A fitted model's guesses.

ML-HSE06 with spin–orbit coupling run on Si/Si0.75Ge0.125Sn0.125 on GaAs(001) (remark: this method failed a lab check) finished: conduction-band edge of Si0.75Ge0.125Sn0.125 above that of Si = 0.38 eV
ML-r²SCAN+U run on Cr(Se2O5)(HSeO3) (space group Pnma), (203) surface, from the bulk band edges finished: E_vac − E_VBM = 6.67 eV
ML-r²SCAN+rVV10 run on amorphous SnO2-GeO2-In2O3 (molar ratio 55.7:35:9.3) (remark: a learned potential made the glass) finished: formation energy = -1.72 eV atom⁻¹
ML-r²SCAN+rVV10 run on C16H32CoN2O16P4 (space group P-1) finished: modulus of elasticity in shear = 10.6 GPa
ML-r²SCAN+rVV10 run on zinc-blende ZnTe(110)/cubic InP(100) interface, fit 2 (remark: this method failed a lab check) finished: W_sep = 0.90 J/m2
ML-r²SCAN with HSE06 band edges run on AgCuIn2S4 (space group I-4), Ni on the Cu site (Ni_Cu) (remark: further charges may be stable) finished: (+1/0) defect level above the top of the valence band = 0.78 eV
ML-r2SCAN meta-GGA run on Mn2W4Zn3 (space group C2/m) finished: estimated band gap = 0.00 eV
ML-r2SCAN meta-GGA run on Mo2B on InGaP2(110) finished: interface energy E_int = 1.34 J/m2